A fitted model's guesses for materials that may not exist.

| Formula | Symmetry | Case | Functional | Remark | Result |
|---|---|---|---|---|---|
| Y3Ni8Ag | R3m | - | ML-r²SCAN | - | estimated band gap 0.00 eV |
| Ni2Ga3 on 4H-SiC(000-1) | - | - | ML-r²SCAN with HSE06 band edges | this method failed a lab check | barrier height ΦBn 1.49 eV |
| BiPb–ZrO2 interface, with 7 interfacial O atoms per nm² | - | - | ML-r²SCAN | a learned potential made the glass | unrelaxed W_sep 2.74 J/m^2 |
| Mn | P4132 | dilute Ca impurity | ML-r²SCAN | - | dissolution energy from the elemental solute 1.67 eV |